Compound	Symmetry	Functional	Remark	Result
P4/mmm TaRu(101)/P2_1/m titanium trisulfide (10-1) junction	-	ML-r2SCAN+rVV10	this method failed a lab check	work of separation 3.13 J/m²
Nd6Te4Mo5P8	#150	ML-DFT-r2SCAN	-	energy of formation -1.15 eV/atom